Estimated by a model fitted to DFT

4H-SiC, nearest-neighbour pair of Sn at a site normally held by Si and B on the C sublattice by ML-estimated HSE06 => binding energy of the 0 complex 0.44 eV
m-HfO2, In replacing a Hf atom beside Cd in place of one Hf atom by ML-estimated HSE06 => binding energy (positive if they attract) (Cd_Hf(0) + In_Hf(-1) → Cd_Hf–In_Hf(-1)) 0.52 eV